Machine-learning estimates, not calculations

formula & case & functional & remark & (+/0) charge transition level above the VBM [eV] \\
\hline
c-In2O3 & Sr–F complex (Sr_In–F_i) & ML-predicted HSE06 hybrid DFT & shallow levels aren't counted & 0.42 \\